amorphous Si50Ba31Hf19 oxynitride with 8% N was studied in ML-r²SCAN+rVV10 (remark: a learned potential made the glass), where its energy of formation from the elements equals -3.11 eV per atom.